| Crystal | Symmetry | Functional | Speed of longitudinal sound waves [km/s] |
|---|---|---|---|
| Sr5Zn14SiNi2Ag2 | No. 149 | ML-r²SCAN | 3.75 |